Neural-network predictions for materials that may not exist (not simulated directly).

- rhombohedral Ra6Si2OS [R-3, rhombohedral]: ML-r²SCAN+rVV10 shear modulus μ 14 GPa
- Sr4P2O(110) (I4/mmm) on top of ZnS(110) (F-43m): ML-r²SCAN+rVV10 with HSE06 band edges VBO (Sr4P2O − ZnS) 2.0 eV
- InAs/GaAs on GaAs(001): ML-HSE06 + spin-orbit coupling (remark: this method failed a lab check) CBO (GaAs − InAs) 0.6 eV
- (001) orthorhombic CeCrS3 surface [Pnma, orthorhombic]: ML-r²SCAN surface energy 0.8 J m-2
- rhombohedral CaYSe2 [R-3m, rhombohedral]: ML-GGA-PBEsol bulk resistivity at room temperature 25 micro-ohm cm
- amorphous germanium-antimony-selenium (12 at.% Ge, 35 at.% Sb and 53 at.% Se): ML-HSE (remark: a learned potential made the glass) predicted band gap excluding tail states 1.8 eV
- BaF2(111) (Fm-3m) on Ba3W2O9(01-12) (R-3c): ML-r²SCAN+rVV10 (remark: this method failed a lab check) work of separation 0.6 J m-2
- Be4B/InGaP2(001): ML-r²SCAN interfacial energy 1.1 J m-2
- (0001) trigonal Ca3P6O6N8 surface [P-3, trigonal], from the bulk band edges: ML-r²SCAN IP 5.1 eV
- fcc Pd, gold dissolved at low concentration: ML-r²SCAN heat of solution with respect to the pure elemental solute -0.1 eV
- junction between AlGaSb (Al content 37.5%) and In0.9375Al0.0625As0.8125Sb0.1875, coherently strained to (110)-oriented InAs: ML-HSE06 + spin-orbit coupling (remark: this method failed a lab check) VBO (Al0.375Ga0.625Sb − In0.9375Al0.0625As0.8125Sb0.1875) 0.3 eV
- junction between Sr0.5Pb0.5SnO3 and LaScO3, coherently strained to (001)-oriented Ba0.5Sr0.5Hf0.75Ti0.25O3: an ML model of a dielectric-dependent hybrid + spin-orbit coupling (remark: this method failed a lab check) VBO (Sr0.5Pb0.5SnO3 − LaScO3) 0.4 eV
- (211) orthorhombic YInSe3 surface [Pnma, orthorhombic]: ML-r²SCAN IP 5.9 eV
- Rb3Bi2V3O12 [Cc], temperature: 300: ML-r²SCAN mean κ_lat at 300 K with no phonon–isotope scattering (r2SCAN phonon BTE) 0.7 W/m-K
- monoclinic Cs2TeS4 [C2/m, monoclinic]: ML-r²SCAN+rVV10 conduction-band effective mass 0.9 m0
- amorphous Al37Ta36Si27 oxide: ML-r²SCAN+rVV10 (remark: a learned potential made the glass) per-atom formation energy -3.0 eV atom⁻¹
- rhombohedral Na4Co3 [R-3m, rhombohedral]: ML-r²SCAN ħω_p 3.6 eV
- tetragonal LaRhAl3 [I4mm, tetragonal], Al_Rh + Rh_Al antisite pair, charge: 0: ML-r²SCAN antisite pair formation energy (nearby sites) 0.6 eV
- Sc6Zn2Ni5Hg2O24 [P21/c]: ML-r²SCAN+U conduction-band effective mass 3 m0
- junction between InAlP (In content 31.25%) and AlGaP (Al content 18.75%), coherently strained to (001)-oriented GaP0.875Sb0.125: ML-HSE06 + spin-orbit coupling (remark: this method failed a lab check) CBO (Al0.1875Ga0.8125P − In0.3125Al0.6875P) 0.2 eV
- a-Si15.3Ta15Sc4.5O45.6N19.5: ML-HSE (remark: a learned potential made the glass) predicted Eg including tail states 3.6 eV
- monoclinic Ta3TlH7C6O5F [P21/c, monoclinic]: ML-r²SCAN+rVV10 hole effective mass 2.6 m0
- tetragonal Sr4Ta3O10 [I4/mmm, tetragonal]: ML-r²SCAN ħω_p 3.8 eV
- junction between β-Al1.25In0.5Ga0.25O3 and β-(Al0.75In0.25)2O3, coherently strained to (001)-oriented β-Ga2O3: an ML model of a dielectric-dependent hybrid + spin-orbit coupling (remark: this method failed a lab check) VBO (β-Al1.25In0.5Ga0.25O3 − β-Al1.5In0.5O3) 0.1 eV